Properties predicted by machine learning for known or invented materials:

| compound | symmetry | functional | result |
|---|---|---|---|
| MnC6N2H4Br2 | P21 | ML-r2SCAN+rVV10 | hole mass 6 m_e |
| Ca2MnTeSe2 | Pnma, No. 62 | ML-r2SCAN+rVV10 | hole mass 1.4 m_e |
| K3Y3Te6Se16O8 | P2/m, No. 10 | ML-r2SCAN meta-GGA | hole mass 1.0 m_e |
| Sr2V3O10 | C2/m, No. 12 | ML-r2SCAN+U | hole mass 8 m_e |
| In6Te4Se2S3 | P-1, No. 2 | ML-HSE06 with spin-orbit coupling where it matters, averaged at 300 K, over all directions | mean hole mass in HSE06 0.8 mₑ |
| K8As2Se | C2/m, No. 12 | ML-r2SCAN+rVV10 | hole mass 4 m_e |
| CaAg2CuF6 | C2/m | ML-r2SCAN meta-GGA | hole mass 14 m_e |
| SrLaCrTiO6 | Pc, No. 7 | ML-r2SCAN+U | hole mass 6 m_e |
| K3PdIn3O8 | R-3m, No. 166 | ML-r2SCAN meta-GGA | hole mass 2.6 m_e |
| Zn2SiS4 | C222_1, No. 20 | ML-r2SCAN meta-GGA | hole mass 1.1 m_e |
| V2Mo2O11 | C2/m, No. 12 | ML-r2SCAN+rVV10 | hole mass 2.9 m_e |
| Na3Y2VSe5S2 | P2_12_12_1, No. 19 | ML-r2SCAN+rVV10 | hole mass 1.3 m_e |
| KLiMnO2 | C2/m, No. 12 | ML-r2SCAN+U+rVV10 | hole mass 9 m_e |
| P9I7FeO4 | P-1 | ML-r2SCAN+rVV10 | hole mass 11 m_e |
| Y8O8Te3Se | Ima2, No. 46 | ML-r2SCAN meta-GGA | hole mass 0.5 m_e |
| FrFH3 | P1 | ML-r2SCAN+rVV10 | hole mass 2.8 m_e |
| BaCa2Se3 | P-3m1, No. 164 | ML-r2SCAN+rVV10 | hole mass 0.8 m_e |
| Sr9V6Cl4O6F32 | P2_12_12_1, No. 19 | ML-r2SCAN+rVV10 | hole mass 21 m_e |
| NH4In8(PH4)I10 | P1, No. 1 | ML-r2SCAN+rVV10 | hole mass 1.3 m_e |
| Rb3Ca2PaO6 | C2/m, No. 12 | ML-r2SCAN meta-GGA | hole mass 4 m_e |
| Mn3Co5SeO14 | P4/nbm, No. 125 | ML-r2SCAN+U | hole mass 6 m_e |
| HMnO(AsO4) | P-1, No. 2 | ML-r2SCAN+U | hole mass 4 m_e |
| BaCaGeO4 | P2_1/m, No. 11 | ML-r2SCAN meta-GGA | hole mass 4 m_e |
| TlNiF3 | P63/mmc | ML-r2SCAN+U | hole mass 4 m_e |
| Ni11O18 | C2/m, No. 12 | ML-r2SCAN+U | hole mass 4 m_e |
| CsInHf7O16 | P1, No. 1 | ML-r2SCAN meta-GGA | hole mass 7 m_e |
| SnB22P2Se4 | P-3m1, No. 164 | ML-r2SCAN meta-GGA | hole mass 0.8 m_e |
| Ba8Co7O21 | P-4n2, No. 118 | ML-r2SCAN+U | hole mass 14 m_e |
| BaTeS3 | Pna2_1, No. 33 | ML-r2SCAN+rVV10 | hole mass 0.5 m_e |
| AgZnAsSe3 | Cc, No. 9 | ML-r2SCAN meta-GGA | hole mass 1.1 m_e |
| NaTl4Cl5 | C2/m, No. 12 | ML-r2SCAN+rVV10 | hole mass 0.8 m_e |
| InCuPo3Sb2S11 | C2/m, No. 12 | ML-r2SCAN+rVV10 | hole mass 1.4 m_e |